* Hf10Mo4AsP2 (space group Pm), (001) surface: ML-DFT-r2SCAN E_vac − E_F 3.64 eV
* melt-quenched amorphous Si13Se69S18 (at.%): an ML model of a learned potential ρ 3.32 g/cm3
* rhombohedral silver aluminum diselenide (AgAlSe2) (space group R-3m, rhombohedral), (01-18) surface plane, from the bulk band edges: ML-DFT-r2SCAN ionization potential 5.89 eV
* triclinic Rb2Mn33Ni24Ge7 (space group P-1, triclinic): ML-DFT-r2SCAN (remark: without LO-TO splitting) ω_max(Γ) 302 1/cm